Surrogate-model predictions for materials that may not exist:

[ML-r²SCAN+U] Y₂NiReO₆ (P2₁/c), 300 K: median free path ℓ of the phonons that carry heat = 37 nm
[ML-r²SCAN+rVV10] a-Si₀.₉₄Mg₀.₀₆O₁.₁₈N₀.₅₁ (remark: a learned potential made the glass): average distance between bonded atoms = 1.693 Å
[ML-r²SCAN+rVV10] NiSnTe₃ (R-3): lightness (L*) = 77.6
[ML-r²SCAN+rVV10] tetragonal ZrO₂(100) on BaSe(100), fit 2: interface dipole = 0.13 eV
[ML-r²SCAN+U] Co₂Zr₂O₇ (R3): average acoustic velocity = 4.66 km/s
[ML-r²SCAN+rVV10 with HSE06 band edges] R-3 Zn2SiO4(11-20) on Pm-3m LaAlO3(110): conduction band discontinuity ΔEc (positive if higher in the film) = -0.61 eV
[ML-r2SCAN meta-GGA] ZrTiAs2 (P63mc): longitudinal sound velocity = 5.96 km/s
[ML-r2SCAN meta-GGA] LiScSeS (P6₃/m): total infrared absorption intensity = 2642 km/mol